Estimated by a model fitted to DFT

When a Mg–Sn defect pair (Mg_Al–Sn_Al) in wurtzite aluminum nitride is calculated with estimated HSE, the binding energy Eb for neutral defects (> 0 is attractive) is 4.58 eV.
When a Ba–Sr defect pair (Ba_Zr–Sr_Zr) in monoclinic zirconia [P21/c] is calculated with ML-estimated HSE, the binding energy Eb for (Ba_Zr-Sr_Zr) (q = -4) from Ba_Zr (q = -2) + Sr_Zr (q = -2) (> 0 is attractive) is -0.33 eV.